1. Im-3m Nb(110) on Pm-3m RuAl(100): ML-r2SCAN+rVV10 (remark: this method failed a lab check) ideal work of separation (W_sep) 6.2 J m⁻²
2. Tl3I2Cl (P-1, triclinic): ML-r2SCAN and r2SCAN+rVV10 static k value 16
3. HgMg2S3 (Cc, monoclinic), F at the S position (F_S): ML-HSE06 (remark: further charges may be stable) E(0/1+) - E_VBM 2.3 eV
4. Mn13Si2 (P-3m1, trigonal): ML-r2SCAN shear modulus 57 GPa